Approximate values from a learned model for possibly hypothetical materials (not calculations):

| Formula | Symmetry | Method | Result |
|---|---|---|---|
| Ca₅La₃Cu₈O₁₆ | P4/mmm, No. 123 | ML-DFT-r2SCAN | Young's modulus 138 GPa |
| Cr2O3 | R-3c | ML-r2SCAN+U | maximum phonon gap 25 cm⁻¹ |